| crystal | functional | free energy of segregation to grain boundaries [eV] |
|---|---|---|
| I dissolved in Ir at 800 K | ML-DFT-r2SCAN | -1.76 |
| Re dissolved in Cu at 500 K | ML-DFT-r2SCAN | -0.26 |
| Br in Rh at 450 K | ML-DFT-r2SCAN | -1.45 |
| La solute in hcp Co at 600 K | ML-DFT-r2SCAN | -1.81 |